# Output of a DFT surrogate (not simulated directly)

When BeCdSi₂P₄ (No. 82) is calculated with ML-r2SCAN, the hole effective mass m_p* is 0.49 m0.

When amorphous Hf0.8Nb0.2O2.1 on 4H-SiC is calculated with ML-r²SCAN with hybrid band edges (remark: a learned potential made the glass; this method failed a lab check), the electron injection barrier is 0.31 eV.

We ran ML-r2SCAN on Ti₂NiPtSn₂ (No. 6) and found that its estimated energy gap is 0.56 eV.

We ran ML-RPBE on Ga₄GeS₇ (100) (No. 7) and found that its H adsorption energy (RPBE) is 0.78 eV.

We ran ML-HSE06 on CaLiScS3 (P21/m) and found that its high-frequency dielectric constant ε_∞ is 5.27.

We ran ML-r²SCAN+rVV10 on Ta₈₇Ga₁₃ amorphous alloy (remark: a learned potential made the glass) and found that its E is 145 GPa.

We ran ML-r2SCAN on Os₃H₂ (No. 198) and found that its estimated energy gap is 0.00 eV.

When La on Ag's site in AgNiSbS3 (P212121) is calculated with ML-HSE06 (remark: further charges may be stable), the transition level ε(+/0) measured from the VBM is 1.34 eV.

When La₃CrSi₆O₁₈ (No. 149) is calculated with ML-HSE06, the estimated energy gap is 5.28 eV.

When interstitial Sb in CaSi7Sb10 (Pc) is calculated with ML-HSE06 (remark: further charges may be stable), the transition level ε(+/0) measured from the VBM is 0.58 eV.

We ran ML-RPBE on Ti₆BTe₂ (101̄0) (No. 189) and found that its N adsorption energy (RPBE) is -2.78 eV.

We ran ML-r2SCAN on CaVOSe₂ (201̄) (No. 12) and found that its surface energy γ is 0.37 J/m2.